Output of a DFT surrogate (not calculations)

Task: estimate the ML model of a dielectric-dependent hybrid + SOC result for the junction between β-Al₁.₂₅In₀.₂₅Ga₀.₅O₃ and β-Al₁.₂₅Ga₀.₇₅O₃, coherently strained to (010)-oriented β-In₀.₂₅Ga₁.₇₅O₃ (remark: this method failed a lab check).
Answer: hole barrier from the first layer into the second -0.08 eV

Task: estimate the ML-HSE06 + SOC result for the junction between Zn₀.₀₆₂₅Cd₀.₉₃₇₅Te and Hg₀.₂₅Cd₀.₆₂₅Mg₀.₁₂₅Te, coherently strained to (110)-oriented Zn₀.₅₆₂₅Cd₀.₄₃₇₅Te (remark: this method failed a lab check).
Answer: hole barrier from the first layer into the second -0.07 eV

Q: What does ML-r²SCAN give for the (210) surface of Ti35Nb2Al35 in P-43m?
A: The work function is 4.04 eV.

Q: What does ML-HSE give for N_S in SrS (strontium monosulfide) in Fm-3m, #225 (remark: further charges may be stable)?
A: The transition level above valence band (0/-1) is 1.85 eV.

Task: estimate the ML-HSE result for RbYbCdSb2 in Cmc21.
Answer: predicted band gap 0.33 eV

Q: What does ML-r2SCAN+rVV10 with HSE06 band edges give for tetragonal ZrO₂(100) on an orthorhombic Rh₂O₃(100) substrate, fit 2?
A: The valence offset (film less substrate) is -1.72 eV.

Q: What does ML-r2SCAN+rVV10 give for a-Sn₀.₇₃Al₀.₁₃In₀.₀₈Zn₀.₀₆O₁.₈₃₅ (remark: a learned potential made the glass)?
A: The Young's modulus is 131 GPa.

Task: estimate the ML-r²SCAN result for Ge1 Ni1 Sb2 in P2₁/c, #14.
Answer: predicted band gap 0.00 eV

Q: What does ML-r2SCAN+U give for NaGe3V3O12 in P1?
A: The hole mass is 9.9 m_e.

Q: What does ML-r2SCAN+rVV10 give for K2PuNpTe4 in C2?
A: The mean electron mass is 11.6 m_e.

Task: estimate the ML-r2SCAN+rVV10 with HSE06 band edges result for CoAl(110) on SiO2(101) (α-cristobalite structure).
Answer: electron barrier 3.92 eV

Task: estimate the ML-r²SCAN result for a-Ti₀.₈Mg₀.₁₄Zr₀.₀₆O₁.₈₆ (remark: a learned potential made the glass).
Answer: static dielectric constant 28.2

Q: What does ML-r2SCAN+rVV10 give for NaLi3Zn6Sn2Ge2O14 in P42/n?
A: The energy of formation is -1.76 eV/atom.

Task: estimate the ML-r²SCAN result for the FeB₄–Si(110) interface, with S segregation.
Answer: interface energy 1.09 J/m²

Q: What does ML-r²SCAN give for amorphous La57Si34Mg9 oxide (remark: a learned potential made the glass)?
A: The predicted gap with tail states is 4.36 eV.

Q: What does an ML model of the study of adsorption in HSE06+D4 (starting from r2SCAN's structures) give for the (10-11) surface of LaLuSi2Se6 in R3?
A: The adsorption energy of H by HSE06+D4 is 0.53 eV.